ML-r²SCAN+rVV10 predicts that S5SeSr3 in Pmn21 (remark: without LO-TO splitting) has a highest-frequency Γ mode without LO–TO splitting of 398 1/cm.
ML-r²SCAN+rVV10 gives YCuO2(10-10) covered by MgGeAs2(001) (remark: this method failed a lab check) an interfacial work of separation of 1.02 J m-2.
ML-r²SCAN predicts that Cu9O4Rb6Te8 in Ibam has a heat of formation of -0.73 eV atom⁻¹.
ML-r²SCAN+rVV10 predicts that O6TaTiTm in I-4m2 has a shear modulus of elasticity of 69 GPa.
an ML model of a dielectric-dependent hybrid+SOC predicts that the AgTaO3/Sr0.5Pb0.5TiO3 heterojunction, coherently strained to (001)-oriented LSAT (remark: this method failed a lab check) has a valence band lineup (AgTaO3 measured from Sr0.5Pb0.5TiO3) of -0.53 eV.
ML-r²SCAN+rVV10 predicts that AgHg2S4Tl in P212121 has a plasma energy of 0.61 eV.
ML-RPBE predicts that the (30-1) surface of La21NdCu4Ni48Au in P21/m has a RPBE ΔE_ads(*S) of -2.71 eV.
ML-r²SCAN gives a-Si-Al-Zr-O-N (cation ratio Si:Al:Zr = 69:26:5, N/(N+O) = 0.51) (remark: a learned potential made the glass) a static relative permittivity ε_r of 8.1.
ML-r²SCAN+rVV10 predicts that the Os(0001)–LaOBr(001) interface (remark: this method failed a lab check) has an interfacial work of separation of 0.48 J m-2.
ML-HSE06+SOC gives the Si0.84375Ge0.15625/Si0.59375Ge0.40625 heterojunction, coherently strained to (001)-oriented Si0.6875Ge0.3125 (remark: this method failed a lab check) a conduction band lineup (Si0.59375Ge0.40625 measured from Si0.84375Ge0.15625) of 0.20 eV.
ML-r²SCAN+rVV10 predicts that Lu2MgTe4 in Pnma has a shear modulus of elasticity of 19.0 GPa.
ML-r²SCAN with HSE06 band edges gives VNi2 on O-terminated diamond(111) (remark: this method failed a lab check) a φ_Bn of 3.26 eV.